Estimates for ideal, clean interfaces

the Pd₂B(010)/NbAs(001) interface was studied in ML-estimated r²SCAN+rVV10, where its work of separation W_sep equals 3.49 J/m^2.
Within ML-estimated r²SCAN+rVV10, a Ni(001)/Si₃N₄(101̄0) (β-silicon nitride structure) stack (remark: this method failed its lab check) is found to have a work of separation W_sep of 3.02 J/m^2.
the MgF₂(100)/Mg₂Si(110) interface was studied in ML-estimated r²SCAN+rVV10, where its work of separation W_sep equals 1.14 J/m^2.
a Cu₃Au(111)/B-terminated NbB₂(0001) (aluminium diboride structure) stack was studied in ML-estimated r²SCAN+rVV10 (remark: this method has passed no lab check, and failed one on pairs that react), where its work of separation W_sep equals 3.07 J/m^2.
Within ML-estimated r²SCAN+rVV10, the VN(100)/Mg₃NF₃(100) interface (remark: this method failed a lab check: work of separation) is found to have a work of separation W_sep of 2.37 J/m^2.
the Mg(0001)/YbHg(100) interface was studied in ML-estimated r²SCAN+rVV10, where its work of separation W_sep equals 1.69 J/m^2.
P4/mmm FePt(001) on P63/mmc Ti(0001) was studied in ML-estimated r²SCAN+rVV10, where its work of separation W_sep equals 6.12 J/m^2.
Within ML-estimated r²SCAN+rVV10, the Nb₂AlC(0001)/RbLaO₂(0001) interface (remark: this method failed a lab check: work of separation) is found to have a work of separation W_sep of 0.35 J/m^2.